CsO3 (space group Cmcm) was studied in ML-r²SCAN with spin–orbit coupling, where its spin-splitting parameter α of the valence band equals 0.0000 eV Å.
the CaAl2S4 (110) surface (space group Pmma) was studied in ML-r2SCAN, where its energy of filled surface states above the top of the valence band equals 0.81 eV.
Within ML-r2SCAN, Ca2AlSiAg (space group P-3m1) is found to have a universal anisotropy of 0.55.
Within ML-r²SCAN+rVV10, glassy Hf0.4Y0.23Al0.21Zr0.16O0.71N0.71 (remark: a learned potential made the glass) is found to have an average bond length of 2.143 Å.
Within ML-r²SCAN+U, a neutral vacancy on the Cs sublattice in CsCr(SO4)2 (space group P-3) (Cs-rich) is found to have a total magnetic moment change ΔM of -1.47 μB.
Within ML-r²SCAN shifted to the HSE06 gap, EuC2O2N2 (space group R3c) is found to have a Δn(589 nm) of 0.55.
MnY6Al (space group P4/mmm) was studied in ML-r2SCAN, where its reflectance at the dip equals 44.4 %.
Pt2SiAs (space group P21/m) was studied in ML-r2SCAN, where its real part of the dielectric constant at a wavelength of 633 nm equals 5.8.
Within ML-r²SCAN+rVV10, GaGeS (space group R-3m) is found to have a cell volume per atom of 22.4 Å³/atom.
Rb2AgBr3 (space group Pnma) was studied in ML-r²SCAN+rVV10 shifted to the HSE06 gap, where its direct absorption onset at α = 1 μm⁻¹ equals 4.01 eV.
Within ML-r2SCAN, Mg3PtNi2 (space group R3m) is found to have a reflectivity at 450 nm of 53.3 %.
Within ML-r2SCAN, Ni13As2 (space group P-1) is found to have a formation energy E_f calculated with spin–orbit coupling (SOC) of -0.02 eV/atom.